Predictions of a model fitted to DFT for known or invented materials.

According to ML-HSE06 with spin–orbit coupling, the InₓAl₁₋ₓP (x = 0.5625)/GaAs₁₋ₓPₓ (x = 0.1875) heterojunction grown on GaAs(001) (remark: this method failed a lab check) has a barrier height for electrons going from In₀.₅₆₂₅Al₀.₄₃₇₅P to GaAs₀.₈₁₂₅P₀.₁₈₇₅ of -0.1 eV. At the ML-HSE06 with spin–orbit coupling level, the In₀.₂₅Ga₀.₇₅As₀.₃₁₂₅Sb₀.₆₈₇₅/AlSb heterojunction grown on Al₀.₁₂₅Ga₀.₈₇₅Sb(001) (remark: this method failed a lab check) shows a barrier height for electrons going from In₀.₂₅Ga₀.₇₅As₀.₃₁₂₅Sb₀.₆₈₇₅ to AlSb of 0.9 eV. According to ML-HSE06 with spin–orbit coupling, the Si₁₋ₓGeₓ (x = 0.78125)/Si₁₋ₓGeₓ (x = 0.96875) heterojunction grown on Si₀.₅Ge₀.₅(110) (remark: this method failed a lab check) has a barrier height for electrons going from Si₀.₂₁₈₇₅Ge₀.₇₈₁₂₅ to Si₀.₀₃₁₂₅Ge₀.₉₆₈₇₅ of 0.0 eV. At the ML-HSE06 with spin–orbit coupling level, Al0.125Ga0.875As0.375Sb0.625/Al0.125Ga0.875As0.5625Sb0.4375 on InP0.75Sb0.25(001) (remark: this method failed a lab check) shows a barrier height for electrons going from Al₀.₁₂₅Ga₀.₈₇₅As₀.₃₇₅Sb₀.₆₂₅ to Al₀.₁₂₅Ga₀.₈₇₅As₀.₅₆₂₅Sb₀.₄₃₇₅ of -0.1 eV. According to ML-HSE06 with spin–orbit coupling, In0.8125Ga0.1875As/Al0.125Ga0.875As0.75P0.25 on Zn0.3125Cd0.6875Se(110) (remark: this method failed a lab check) has a barrier height for electrons going from In₀.₈₁₂₅Ga₀.₁₈₇₅As to Al₀.₁₂₅Ga₀.₈₇₅As₀.₇₅P₀.₂₅ of 0.3 eV. At the ML-HSE06 with spin–orbit coupling level, the InAs/AlₓGa₁₋ₓSb (x = 0.1875) heterojunction grown on GaAs₀.₈₁₂₅Sb₀.₁₈₇₅(001) (remark: this method failed a lab check) shows a barrier height for electrons going from InAs to Al₀.₁₈₇₅Ga₀.₈₁₂₅Sb of 0.9 eV. According to ML-HSE06 with spin–orbit coupling, the InₓGa₁₋ₓSb (x = 0.125)/In₀.₃₇₅Al₀.₄₃₇₅Ga₀.₁₈₇₅Sb heterojunction grown on InAs(001) (remark: this method failed a lab check) has a barrier height for electrons going from In₀.₁₂₅Ga₀.₈₇₅Sb to In₀.₃₇₅Al₀.₄₃₇₅Ga₀.₁₈₇₅Sb of 0.4 eV. At the ML-HSE06 with spin–orbit coupling level, the InAs₁₋ₓSbₓ (x = 0.1875)/InP heterojunction grown on GaSb(001) (remark: this method failed a lab check) shows a barrier height for electrons going from InAs₀.₈₁₂₅Sb₀.₁₈₇₅ to InP of 0.4 eV.